Estimated by a model fitted to DFT

| Formula | Space group | Case | Functional | Remark | Result |
|---|---|---|---|---|---|
| beta-Ga2O3 | - | H_i-Li_i complex | ML-predicted HSE06 | shallow levels aren't counted | thermodynamic +2/0 level above the valence band 4.06 eV |
| HfZrO4 | Pc | Fe on Hf's site next to interstitial H, an ordered alloy | estimated HSE06 | - | binding energy (positive if they attract) (between neutral defects) 4.64 eV |
| CdTe | - | +3 state of interstitial Co, zinc-blende | estimated r2SCAN | - | hopping barrier for long-range diffusion 0.76 eV |
| BN | F-43m | Pt migration by the interstitial mechanism, zinc-blende, charge 0 | ML-HSE06 | - | migration barrier 1.49 eV |
| ZrO2 | P21/c | vanadium migration by the interstitial mechanism, monoclinic, charge +5 | ML-estimated DFT-r2SCAN | - | migration barrier 1.94 eV |
| wurtzite GaN | - | Ti on Ga's site next to interstitial Li | ML-estimated HSE06 | - | equilibrium binding energy at the conduction band's bottom 0.16 eV |
| wurtzite AlN | P63mc | N at a site normally held by Al and Si occupying one Al site side by side | ML-predicted HSE06 | - | binding energy for all-neutral constituents 3.46 eV |
| rutile SnO2 | P42/mnm | complex of the I-on-O substitution and Zn on the Sn sublattice at nearest-neighbour separation | surrogate HSE06 | shallow levels aren't counted | transition level above valence band (+1/0) 1.46 eV |
| C | Fd-3m, cubic | complex of a vanadium interstitial and a substitutional N dopant | ML-predicted HSE06 hybrid DFT | shallow levels aren't counted | (+1/+2) thermodynamic transition level above the valence band edge 0.98 eV |
| germanium | - | In on Ge's site next to Mn on Ge's site | ML-HSE06 | - | binding energy evaluated at the conduction band's bottom 0.05 eV |
| quartz (SiO2) | P3221 | nearest-neighbour configuration of one Cu atom in an interstitial position and an interstitial C atom | surrogate HSE06 | shallow levels aren't counted | thermodynamic -1/-3 level above the valence band 7.76 eV |
| HfSiO4 | I41/amd | 1NN complex of the Co_i defect with a single F atom replacing O | estimated HSE06 | - | stabilization energy of the pair in F_O(-1) + Co_i(0) → F_O–Co_i(-1) 0.91 eV |
| m-HfO2 | - | Se_O substitutional defect with the Be interstitial as its nearest neighbour | surrogate HSE06 | - | reaction energy gain for Se_O(0) + Be_i(0) → Se_O–Be_i(0) 0.47 eV |
| rutile GeO2 | P42/mnm | Si on O's site next to Zr on Ge's site | surrogate HSE06 | - | binding energy with the Fermi level at mid-gap 0.29 eV |
| theta-Al2O3 | C2/m | single Cr interstitial with the S_O substitutional defect as its nearest neighbour | ML-predicted HSE06 | shallow levels aren't counted | +5/+3 thermodynamic level below the CBM 6.44 eV |
| diamond cubic Si | - | complex formed by F in an interstitial position and vanadium in an interstitial position | estimated HSE06 | - | pair binding energy (Fermi energy at the conduction band edge, positive means attraction) 1.14 eV |
| La2O3 | P-3m1 | Cl_O–V_O complex carrying total charge +3, hexagonal | ML-HSE06 | - | kinetic barrier to long-range diffusion 1.31 eV |
| zinc-blende GaAs | F-43m | 1NN complex of the Fe_Ga substitutional defect with substitutional Cu on the Ga site | ML-predicted HSE06 | shallow levels aren't counted | -2/-3 charge-state transition energy above the VBM 1.09 eV |
| CuAu-I ordered InGaAs2 | P-4m2 | Sr_In-H_i pair, an ordered alloy | ML-HSE06 | - | binding energy with the Fermi level at the valence band's top 0.6 eV |
| NiSi2 | Fm-3m | Br on Si moving with a neighbouring V_Si, fluorite-type | surrogate r2SCAN | - | migration barrier 1.56 eV |
| zircon, ZrSiO4 | - | 1NN complex of H at an interstitial site with Mn occupying one Zr site | surrogate HSE06 | shallow levels aren't counted | thermodynamic charge transition level (0/-1) from the valence band 3.09 eV |
| InGaZnO4 | - | Sc interstitial in the +1 charge state, ordered crystalline | estimated r2SCAN | - | activation energy for migration 1.1 eV |
| litharge-type SnO | - | first-neighbour pair formed by In occupying one Sn site and Ag substituting for Sn | ML-predicted HSE06 | - | reaction energy gain for Ag_Sn(-1) + In_Sn(-1) → Ag_Sn–In_Sn(-2) -0.21 eV |
| 3C-SiC | F-43m | Au on the C site next to Mo substituting for Si | ML-HSE06 | - | neutral complex dissociation energy 2.58 eV |